Within ML-r²SCAN+U and HSE06, FeP2RuO8 [P-1] is found to have a static dielectric constant ε_0 of 9.7.
Within ML-r²SCAN+rVV10 with HSE06 band edges, Pnma NiSi(011) on P-3m1 HfSe2(0001) (remark: this method failed a lab check) is found to have an E_c − E_F at the interface of 0.16 eV.
Within ML-HSE06 hybrid DFT, CaYCuSe2S [Cmcm] is found to have an electronic part of the relative permittivity (ε_el) of 6.49.
SiSeS glass (atomic ratio Si:Se:S = 13:19:68) was studied in ML-r²SCAN with HSE06's shift (remark: a learned potential made the glass; this method failed a lab check), where its estimated Tauc-plot optical bandgap equals 2.16 eV.